{"compound": "Ga₂YP₂", "space_group": "P6₃/mmc", "method": "ML-HSE", "birefringence": 0.129}
{"compound": "ThZnO₃", "space_group": "Pm3̄m", "method": "ML-r2SCANh, of the electrons alone, at long wavelengths", "birefringence": 0.000}
{"compound": "CaSrRaSeO₆", "space_group": "F4̄3m", "method": "ML-r²SCAN", "birefringence": 0.002}
{"compound": "Zn₂MgAs₂", "space_group": "P4₂/nmc", "method": "ML-r²SCAN", "birefringence": 0.057}
{"compound": "PaInO₄", "space_group": "P2/c", "method": "ML-HSE", "birefringence": 0.092}
{"compound": "strontium orthoplumbate", "space_group": "Pbam", "method": "ML-r2SCAN, of the electrons alone, at long wavelengths", "birefringence": 0.126}
{"compound": "BiAgSCl2", "space_group": "Cmcm", "method": "ML-HSE", "birefringence": 0.260}
{"compound": "Cr₂AsO₄Br", "space_group": "P2₁/c", "method": "ML-r2SCAN+U and HSE06", "birefringence": 0.081}
{"compound": "PdBaTeO₆", "space_group": "P312", "method": "ML-r²SCAN", "birefringence": 0.468}
{"compound": "Bi₂GeO₅", "space_group": "Cmc2₁", "method": "ML-r2SCAN, of the electrons alone, at long wavelengths", "birefringence": 0.080}
{"compound": "Fe₃O₂F₅", "space_group": "Cc", "method": "ML-HSE", "birefringence": 0.200}
{"compound": "Ge₇CF₃₂", "space_group": "I4̄3m", "method": "ML-HSE06, of the electrons alone, at long wavelengths", "birefringence": 0.000}
{"compound": "Ba2V2TeO9", "space_group": "P-1", "method": "ML-HSE", "birefringence": 0.123}
{"compound": "Bi₂Sc₃SO₇", "space_group": "P1", "method": "ML-HSE", "birefringence": 0.202}
{"compound": "NbTlOH₄", "space_group": "C2", "method": "ML-HSE", "birefringence": 0.232}
{"compound": "HfPbK₂Te₄", "space_group": "P2/m", "method": "ML-HSE", "birefringence": 0.898}
{"compound": "MoPaHfO₆F₃", "space_group": "P1̄", "method": "ML-r2SCAN and r2SCAN+rVV10", "birefringence": 0.167}
{"compound": "Mg3Mo7O24", "space_group": "Pc", "method": "ML-HSE", "birefringence": 0.064}
{"compound": "Cu6TaNbTe8", "space_group": "P-4m2", "method": "ML-HSE", "birefringence": 0.002}
{"compound": "Fe₄Se₃SO₁₆F₄", "space_group": "C2/c", "method": "ML-r2SCAN+U and HSE06", "birefringence": 0.104}
{"compound": "Ba5Y8Cu4O21", "space_group": "I4/m", "method": "ML-HSE", "birefringence": 0.068}
{"compound": "MnInAlTe2O2", "space_group": "P1", "method": "ML-HSE", "birefringence": 0.310}
{"compound": "GaScNi₂O₅", "space_group": "Imma", "method": "ML-r²SCAN", "birefringence": 0.043}
{"compound": "beryllium phosphide", "space_group": "I4̄2d", "method": "ML-r2SCAN and r2SCAN+rVV10", "birefringence": 0.023}
{"compound": "ErLuO3", "space_group": "C2221", "method": "ML-HSE", "birefringence": 0.027}
{"compound": "MnBa₂F₆", "space_group": "P3̄m1", "method": "ML-r2SCAN+U and HSE06", "birefringence": 0.017}
{"compound": "AlInBeSiP₄", "space_group": "I4̄", "method": "ML-HSE06, of the electrons alone, at long wavelengths", "birefringence": 0.021}
{"compound": "cubic sodium magnesium hydride", "method": "ML-HSE", "birefringence": 0.001}
{"compound": "PdMgGd₂O₆", "space_group": "P2₁/c", "method": "ML-HSE06, on the structure from r2SCAN, of the electrons alone, at long wavelengths", "birefringence": 0.059}
{"compound": "Mg5CrCuTeO10", "space_group": "P-1", "method": "ML-r2SCAN+U and HSE06", "birefringence": 0.098}
{"compound": "ZnLa₂O₄", "space_group": "Cmce", "method": "ML-HSE", "birefringence": 0.076}
{"compound": "Co₄GaMn₂Se₉", "space_group": "P1̄", "method": "ML-r2SCAN and HSE06", "birefringence": 0.148}